ML-r2SCAN predicts that InAl₄Y₃ in Amm2 has a minimum plasma frequency of 3.12 eV.
ML-r2SCAN predicts that AgPd₂Ca₆ in Immm has a minimum plasma frequency of 2.55 eV.